Rough figures, taken from calculations and perturbed at random

crystal, system, theory, result
sapphire (Al2O3), nearest-neighbour pair of the H_i defect and one N atom in place of a host O atom, approximate HSE06, binding energy in the neutral charge state 5.63 eV
4H-SiC, carbon interstitial paired with an O_i interstitial, approximate HSE06, binding energy with pair and constituents neutral 2.19 eV
wurtzite GaN, F_N substitution next to indium in place of one gallium atom, approximate HSE06, association energy for F_N(0) + In_Ga(0) → F_N–In_Ga(0) 0.93 eV
alpha-quartz SiO2, B_Si-Na_i pair, approximate HSE06, binding energy (positive if they attract) (Fermi level at mid-gap) 1.42 eV